Surrogate-model predictions

Compound  Space group  System  Functional  Remark  Result
4H-SiC  -  selenium substituting for silicon beside nitrogen in place of one carbon atom  ML-HSE06  shallow levels aren't counted  ε(+2/+1) above the valence band maximum 0.91 eV
alpha-quartz SiO2  P3221  cadmium at a silicon site next to an oxygen atom at an interstitial site  ML-estimated HSE06  shallow levels aren't counted  ε(+2/+1) above the valence band maximum 0.18 eV
diamond (C)  -  substitutional Se on the C site immediately neighbouring the C monovacancy  ML-HSE06  shallow levels aren't counted  energy of the 0/-1 transition above the valence band top 3.37 eV
wurtzite AlN  -  Mn occupying one Al site with Li substituting for Al as its nearest neighbour  ML-predicted HSE06  shallow levels aren't counted  transition level for -2/-3 relative to the VBM 3.7 eV
InGaZnO4  P2/m  In on O's site next to Mn on Zn's site, an ordered alloy  estimated HSE06  shallow levels aren't counted  E(+1/0) − E_VBM 2.22 eV
β-Ga2O3  -  Ta replacing a Ga atom beside a Mg atom occupying a Ga site  estimated HSE06  shallow levels aren't counted  +1/0 charge-state transition energy above the VBM 3.79 eV
Hf0.5Zr0.5O2 in hafnia's polar orthorhombic form, with Hf and Zr in alternate (001) planes  -  Ca on Zr's site next to Re on Zr's site  estimated HSE06  shallow levels aren't counted  transition level for +1/0 relative to the VBM 2.8 eV
HfSiO4  I41/amd  Ga at a site normally held by Hf in the first coordination shell of Re on the Hf sublattice  ML-predicted HSE06  shallow levels aren't counted  +1/0 level relative to the VBM 2.84 eV
hexagonal La2O3  -  O vacancy paired with a C atom at an interstitial site  estimated HSE06  shallow levels aren't counted  transition level above valence band (+2/0) 3 eV
germanium  -  nearest-neighbour configuration of a single Au atom replacing Ge and one Li atom in an interstitial position  ML-predicted HSE06  shallow levels aren't counted  (0/-1) level measured from the valence band maximum 0.39 eV
orthorhombic Si2N2O  -  nearest-neighbor pair of Zn in place of one Si atom and O replacing a N atom  estimated HSE06  shallow levels aren't counted  +1/0 level, VBM-referenced 0.2 eV
zinc-blende GaSb  -  substitutional Sr on the Ga sublattice beside substitutional Nb on the Ga sublattice  ML-estimated HSE06  shallow levels aren't counted  ε(0/-1) − E_V 0.06 eV
monoclinic HfO2  -  substitutional Ag on the Hf site with one Sn atom in place of a host Hf atom as its nearest neighbour  ML-HSE06  shallow levels aren't counted  thermodynamic +1/0 level above the valence band 0.47 eV
alpha-quartz GeO2  P3121  Mo on Ge's site next to N on O's site  estimated HSE06  shallow levels aren't counted  transition level above valence band (+1/0) 3.93 eV
α-Al2O3  R-3c  Y in place of one Al atom beside a Li_Al substitution  estimated HSE06  shallow levels aren't counted  transition level above valence band (-1/-2) 1.76 eV
wurtzite GaN  P63mc  first-neighbour pair formed by the Sn_Ga substitutional defect and Ti occupying one Ga site  ML-HSE06  shallow levels aren't counted  transition level above valence band (+2/+1) 2.39 eV
romarchite (SnO)  -  Y on the Sn site adjacent to an interstitial vanadium atom  surrogate hybrid DFT (HSE06)  shallow levels aren't counted  (2+/+) defect level above the top of the valence band 0.55 eV
2H-WSe2  -  Si_W substitutional defect and a single Si atom replacing W on neighbouring sites  ML-predicted HSE06  shallow levels aren't counted  -2/-3 level, VBM-referenced 1.43 eV
rhombohedral LaAlO3  -  N_O-Y_Al complex  ML-predicted HSE06  shallow levels aren't counted  location of ε(+3/+1) above the valence band edge 1.32 eV
zinc-blende GaAs  F-43m  first-neighbour pair formed by the Ga monovacancy and Fe occupying one Ga site  ML-HSE06  shallow levels aren't counted  0/-1 level relative to the VBM 0.32 eV
wurtzite ZnO  P63mc  nearest-neighbor pair of an iron interstitial and an indium atom occupying a zinc site  ML-predicted HSE06  shallow levels aren't counted  transition level above valence band (+3/+2) 0.73 eV
tetragonal SrTiO3  I4/mcm  Zr_Sr substitutional defect adjacent to Ca on the Ti sublattice  surrogate HSE06  shallow levels aren't counted  transition level above valence band (+2/0) 0.79 eV
cubic Y2O3  -  complex of the C_Y substitutional defect and C at a site normally held by Y at nearest-neighbour separation  ML-predicted HSE06  shallow levels aren't counted  +4/+3 thermodynamic level (from VBM) 0.41 eV
beta-Si3N4  -  nearest-neighbour pair of a single Li atom replacing Si and Br occupying one N site  ML-HSE06  shallow levels aren't counted  transition level for +1/0 relative to the VBM 1.32 eV